These calculated values have been blurred a little, so none is exact

Calculations on interstitial Cl (Cl_i) diffusion in boron nitride (P6_3/mmc) (hexagonal, +1 charge state) with approximate r²SCAN (remark: The lowest form's or the saddle's largest moves, in the smaller cell and then in HSE06, add up to over 0.8 Å, so HSE06's value is less sure) yield a migration barrier (within the (0 0 1) plane) of 0.36 eV.
Calculations on interstitial Ta (Ta_i) diffusion in yttrium(III) fluoride (Pnma) (orthorhombic, +2 charge state, unpaired electrons: 1) with approximate HSE yield a migration barrier (along [0 1 0]) of 1.1 eV.